Li6V3Si2GeO15 [#2]; ML-r2SCAN+rVV10; formation energy per atom -2.61 eV per atom